Estimated by a model fitted to DFT

ML-r2SCAN+rVV10 gives the TiAl(101)/CaTiO3(001) interface (remark: this method failed a lab check: a work of adhesion's change between two substrates) an ideal work of separation of 1.87 J m-2.

ML-r2SCAN+rVV10 gives I4/mmm TaNi2(112) on Fm-3m NiSi2(111) an ideal work of separation of 4.39 J m-2.

ML-r2SCAN+rVV10 predicts that Pnma IrSi(011) on P4/nmm CaHBr(001) (remark: this method failed a lab check: work of separation) has an ideal work of separation of 0.29 J m-2.

ML-r2SCAN+rVV10 predicts that NbIr3(100)/MoP2(111) has an ideal work of separation of 4.29 J m-2.

ML-r2SCAN+rVV10 gives P63/mmc RhTe(10-10) on R-3m PtTe(0001) an ideal work of separation of 0.44 J m-2.

ML-r2SCAN+rVV10 predicts that RhSi(100)/SnO2(100) (remark: this method failed a lab check: work of separation) has an ideal work of separation of 1.65 J m-2.

ML-r2SCAN+rVV10 gives Ti5Se4(100)/Hf5Si3(10-10) an ideal work of separation of 1.82 J m-2.

ML-r2SCAN+rVV10 predicts that the Au(001)/ZrC(001) interface (remark: this method has passed no lab check, and failed one on pairs that react) has an ideal work of separation of 2.11 J m-2.

ML-r2SCAN+rVV10 gives NiB(010)/YAg(111) an ideal work of separation of 2.71 J m-2.

ML-r2SCAN+rVV10 gives the Ce(111)/C54-structured TiSi2(001) interface (remark: this method has passed no lab check, and failed one on pairs that react) an ideal work of separation of 2.75 J m-2.

ML-r2SCAN+rVV10 gives Au(110)/TiTe2(0001) an ideal work of separation of 1 J m-2.

ML-r2SCAN+rVV10 predicts that FePt(100)/monoclinic BiVO4(010) (remark: this method failed a lab check: work of separation) has an ideal work of separation of 1.68 J m-2.

ML-r2SCAN+rVV10 predicts that ScAl3(100)/YNiSb(100) (remark: this method failed a lab check: work of separation) has an ideal work of separation of 2.47 J m-2.

ML-r2SCAN+rVV10 predicts that Fm-3m KI(110) on F-43m CdS(110) has an ideal work of separation of 0.35 J m-2.

ML-r2SCAN+rVV10 gives Pm-3m LuPd(110) on I-42d SiO2(101) (remark: this method failed a lab check: work of separation) an ideal work of separation of 2.87 J m-2.

ML-r2SCAN+rVV10 predicts that Mo3Ge(100)/In(110) has an ideal work of separation of 2.78 J m-2.

ML-r2SCAN+rVV10 gives P6/mmm BaAg5(0001) on P63/mmc Zr3Al3C5(0001) an ideal work of separation of 2.13 J m-2.

ML-r2SCAN+rVV10 gives Pm(0001)/InTe(111) an ideal work of separation of 2.2 J m-2.

ML-r2SCAN+rVV10 predicts that SrPd5(10-10)/NiGe(011) has an ideal work of separation of 3.59 J m-2.

ML-r2SCAN+rVV10 predicts that P63/mmc Lu(0001) on Pn-3m Cu2O(110) (remark: this method failed a lab check: work of separation) has an ideal work of separation of 3.35 J m-2.

ML-r2SCAN+rVV10 predicts that NiSb(10-10)/Hf5Si3(0001) has an ideal work of separation of 2.77 J m-2.

ML-r2SCAN+rVV10 gives InSe(0001) [P63/mmc]/CaAl4O7(110) an ideal work of separation of 0.44 J m-2.

ML-r2SCAN+rVV10 gives AlInAs2(001) [zincblende (100)]/GaAs(100) an ideal work of separation of 1.82 J m-2.

ML-r2SCAN+rVV10 predicts that the Ga(010)/Pd2Si(0001) interface (remark: this method has passed no lab check, and failed one on pairs that react) has an ideal work of separation of 2.48 J m-2.